Machine-learning estimates, not calculations

Crystal	Functional	Remark	Ideal work of separation [J m⁻²]
tetragonal YSi$_2$(001)/HfPdSn(100) stack	ML-predicted r2SCAN+rVV10	this method failed a lab check: work of separation	2.5
NbP(001)/NbGa$_3$(001) stack	ML-predicted r2SCAN+rVV10	-	3.8
CuCl(110)/BaMoO$_4$(101) stack	ML-predicted r2SCAN+rVV10	-	0.3
Pm-3m VTc(111) on R-3m RbNdO2(0001)	ML-predicted r2SCAN+rVV10	this method failed a lab check: work of separation	0.6